* La3Th2Hg4BO14 in Pmn21: ML-HSE06 with spin-orbit coupling predicted band gap 2.37 eV
* CsAlS2 in Immm: ML-r2SCAN+rVV10 (remark: without LO-TO splitting) top optical phonon 509 cm-1
* a-Hf0.9Al0.1O1.95 on an InAlAs2 substrate: ML-r2SCAN with hybrid band edges (remark: a learned potential made the glass; this method failed a lab check) electron barrier 1.89 eV
* SrCo3Te6 in P-31m, V_Sr (q = 0) defect, Sr-rich limit: ML-r2SCAN meta-GGA defect formation energy 3.82 eV
* Ru2B3 on top of CdTe(001): ML-r2SCAN meta-GGA interface energy 1.32 J/m²
* Mn3Fe3SiGe2 in Fmm2: ML-r2SCAN meta-GGA bulk modulus 133 GPa
* P63/mmc InGaO3(11-20) on Cmc21 SrBi2Ta2O9(100): ML-r2SCAN+rVV10 with HSE06 band edges valence offset (film less substrate) -0.29 eV
* ThMoB4 in P-3m1: ML-r2SCAN, quasi-harmonic to first order mean linear thermal expansion at 300 K by r2SCAN 5.6 10⁻⁶/K
* Ca5Ru2N6 (1 0 -1) surface in C2/c: ML-r2SCAN meta-GGA surface energy 0.89 J/m2
* Cr2Sn3As3 in Cmmm: ML-r2SCAN meta-GGA energy of formation -0.08 eV/atom
* Cs2Hf9Sc9N19 in P3m1: ML-r2SCAN meta-GGA bulk modulus 182 GPa
* Sr2In3Ge5 (1 0 1) surface in Ibam: ML-r2SCAN meta-GGA work function 3.77 eV